Rough figures, taken from calculations and perturbed at random.

[approximate HSE06 hybrid DFT] The E_mig for 3D diffusion for Pt_i migration in zinc-blende ZnSe (neutral charge state) is 0.68 eV.
Approximate r2SCAN meta-GGA | H_i migration in rhombohedral yttrium oxide fluoride (1+ charge state) | upper limit on E_mig for 3D diffusion | about 1.52 eV
For a system consisting of a Σ11(113) GB in Cu with two C interstitials (sites 1 and 3) in a 3× supercell, the approximate r2SCAN meta-GGA segregation energy per defect is about -0.73 eV.
If you need the association energy (neutral pair from neutral constituents, energy cost of separating the pair) for As on Si's site next to a vacancy of Si in zinc-blende SiGe (F-43m, an ordered alloy) (remark: As_Si–v_Si(0) can rearrange into a lower defect), approximate HSE06 hybrid DFT gives 1.06 eV.
For the interface of K0.5Ag0.5Nb0.75Sb0.25O3 with KTa0.75Nb0.25O3, strained to KTaO3 (001) (remark: this method failed a lab check: barrier for electrons), the approximate dielectric-dependent hybrid + spin-orbit coupling band offset CBM(KTa0.75Nb0.25O3) − CBM(K0.5Ag0.5Nb0.75Sb0.25O3) is 0.20 eV.
With approximate r2SCAN meta-GGA, the vacancy formation energy E_f for Si migration by the vacancy mechanism in Rh (Fm-3m, fcc, on Rh's site, paired with a vacancy of Rh) is about 1.98 eV.
